Predictions of a model fitted to DFT for materials that may not exist (not first-principles results)

crystal	space group	theory	permittivity at 633 nm (ε2)
Co1 Hf1 Ru1 Sc1	#216	ML-r2SCAN meta-GGA	18.4
Ti2Mg2Ir	I4/mmm	ML-r2SCAN meta-GGA	24.6
Mg6 Pd2 Ti1	#51	ML-r2SCAN meta-GGA	21.1
B1 Cu2 Mn1	#51	ML-r2SCAN meta-GGA	19.8
Ca4Y2FeGe2Pd6	P4/mmm	ML-r2SCAN meta-GGA	12.9
Cu1 Pt9 Sn2	#28	ML-r2SCAN meta-GGA	32.1
Cr1 Si1 Sr1	#14	ML-r2SCAN meta-GGA	13.5
Sc4Co2CuAg	R-3m	ML-r2SCAN meta-GGA	13.4
Ba2 P1 Pt2 Sn2	#12	ML-r2SCAN+rVV10	12.6
Ge1 Ni1 Sr2 Zn6	#166	ML-r2SCAN meta-GGA	19.9
N9 Y2 Zr6	#225	ML-r2SCAN meta-GGA	1.3
La6 Li1 S5	#12	ML-r2SCAN+rVV10	2.5
Cu4 Ge1 In12 Si7	#2	ML-r2SCAN meta-GGA	31.3
Ba1 Ge4 Ir4 Th1	#123	ML-r2SCAN meta-GGA	15.1
Mg2Ni6BSn	Fm-3m	ML-r2SCAN meta-GGA	13.7
Mg21In7Ag3Sn	Fm-3m	ML-r2SCAN meta-GGA	26.0